Estimates, from a fitted model

For each compound: ML-estimated Debye temperature θ_D [K]; ML-estimated melting temperature T_m [kelvins]; ML-estimated bulk modulus K [GPa]; ML-estimated shear modulus μ [GPa]
In2Pb: 100, 380, 37, 8.4
H6SrC4S4: 230, 530, 13, 6.7
Hf0.24Nb0.76: 210, 2300, 150, 30.9
Sb5Sr3Ti: 220, 1400, 45, 24.5
V0.24Nb0.76: 280, 2200, 160, 38.7
CaCo2As0.1P1.9 (I4/mmm): 410, 1600, 80, 73
Ta0.08Mo0.92: 430, 2800, 260, 129
Ba5Ti2O9: 310, 2000, 71, 37.1